Estimates, from a fitted model

# ML-estimated melting temperature [kelvin]
Rh5Si3 | 1800
I3OP (Pnma, orthorhombic) | 430
K3Ge2I11 | 610
MgGeP2 | 1300
Bi2TeRh3As | 1200
SiHBr5 | 250
CsSn2I5 | 640
ZrC2 | 2800
Pt1.3Mn1.7 | 1700
Rb3MnBr5 (I4/mcm, tetragonal) | 760
BiCr | 1200
HfP3BrN6 | 1600
Ag3GaS7Ti3 | 1300
NiBi2 | 820
Nb8Cd41 | 1000
SrBi4S7 | 1100
I4/mmm Rb3Cd2Cl7 | 790
P2IBr7 | 370
MgZr2 | 1400
AlOH (P4_12_12, tetragonal) | 1300
InH3 | 350
CsAg2VSe4 | 960
In2Ru | 1400
TmIr3 | 2400